Compound  Space group  Method  Bulk modulus B$_0$ [GPa]
AlPb$_5$KO$_{12}$  C2/m, #12  ML-r²SCAN  69
NaVSiO4  C2/m  ML-r2SCAN+U  128
Al6Zn3Cr3Au2  R3  ML-LDA  133
WAg$_{10}$NbMn$_4$Zr$_2$  P4mm, #99  ML-r²SCAN  111